# Properties predicted by machine learning for possibly hypothetical materials (not first-principles results)

ML-DFT (r2SCAN) predicts that palladium gallium oxide (PdGa4O8) [C2/m, #12] has a mean linear thermal expansion at 300 K of 5.1 ppm/K.

ML-r2SCAN, quasi-harmonic to first order predicts that Ru11OSi12 [P3] has a mean linear thermal expansion at 300 K by r2SCAN of 5.5 10⁻⁶/K.

ML-DFT (r2SCAN) gives titanium aluminum carbide (Ti2Al2C3) [R-3m, #166] a mean linear thermal expansion at 300 K of 6.7 ppm/K.

ML-r2SCAN+rVV10, quasi-harmonic to first order gives Ni2ZnS3 [Pnn2] a mean linear thermal expansion at 300 K by r2SCAN of 6.9 10⁻⁶/K.

ML-r2SCAN, quasi-harmonic to first order predicts that HfPt5 intermetallic [F-43m, #216] has a mean linear thermal expansion at 300 K by r2SCAN of 8.8 10⁻⁶/K.

ML-DFT (r2SCAN) predicts that GaH6RhC5N6 [Pmc21, #26] has a mean linear thermal expansion at 300 K of 12.8 ppm/K.

ML-r2SCAN, quasi-harmonic to first order gives Gd2CCl [P63/mmc] a mean linear thermal expansion at 300 K by r2SCAN of 12.8 10⁻⁶/K.

ML-r2SCAN+U predicts that indium titanium niobium oxide (InTiNbO6) [P42nm, #102] has a mean linear thermal expansion at 300 K of 5.9 ppm/K.

ML-DFT (r2SCAN) gives Ag3Co2Pd3S5Sb [I-42m, #121] a mean linear thermal expansion at 300 K of 11.0 ppm/K.

ML-DFT (r2SCAN) predicts that Ba2CaO14SrTa4 [P21212, #18] has a mean linear thermal expansion at 300 K of 9.2 ppm/K.

ML-r2SCAN+rVV10, quasi-harmonic to first order predicts that Y4Bi2S9 [P-3c1] has a mean linear thermal expansion at 300 K by r2SCAN of 6.8 10⁻⁶/K.

ML-r2SCAN, quasi-harmonic to first order gives FePd2Au [I4/mmm] a mean linear thermal expansion at 300 K by r2SCAN of 13.7 10⁻⁶/K.

ML-r2SCAN, quasi-harmonic to first order gives barium scandium aluminum oxide (Ba3ScAl3O9) [P63/mmc, #194] a mean linear thermal expansion at 300 K by r2SCAN of 8.4 10⁻⁶/K.

ML-r2SCAN, quasi-harmonic to first order predicts that HfNi3Ge2 [C2/m] has a mean linear thermal expansion at 300 K by r2SCAN of 10.4 10⁻⁶/K.

ML-DFT (r2SCAN) gives Hf2N2Po [P21/m, #11] a mean linear thermal expansion at 300 K of 7.2 ppm/K.

ML-r2SCAN, quasi-harmonic to first order predicts that Ta5Au4 [I4/m] has a mean linear thermal expansion at 300 K by r2SCAN of 8.6 10⁻⁶/K.

ML-r2SCAN, quasi-harmonic to first order predicts that CoRh3O6 [C2/m] has a mean linear thermal expansion at 300 K by r2SCAN of 7.0 10⁻⁶/K.

ML-r2SCAN+rVV10, quasi-harmonic to first order predicts that SiB6CP6 [R3m] has a mean linear thermal expansion at 300 K by r2SCAN of 3.1 10⁻⁶/K.

ML-r2SCAN+rVV10 predicts that Y3SbTe6 [R-3m] has a mean linear thermal expansion at 300 K of 12.3 ppm/K.

ML-r2SCAN, quasi-harmonic to first order gives TbLaS3 [C2/c] a mean linear thermal expansion at 300 K by r2SCAN of 9.1 10⁻⁶/K.

ML-r2SCAN, quasi-harmonic to first order gives Sc3Ni8Ag intermetallic [R3m, #160] a mean linear thermal expansion at 300 K by r2SCAN of 11.2 10⁻⁶/K.

ML-r2SCAN, quasi-harmonic to first order predicts that TbAs12 [Fm-3m] has a mean linear thermal expansion at 300 K by r2SCAN of 12.3 10⁻⁶/K.

ML-r2SCAN, quasi-harmonic to first order gives tripotassium nitride (K3N) [Pnma, #62] a mean linear thermal expansion at 300 K by r2SCAN of 35.3 10⁻⁶/K.

ML-r2SCAN+rVV10 predicts that Mg2SSe [I-42d, #122] has a mean linear thermal expansion at 300 K of 5.2 ppm/K.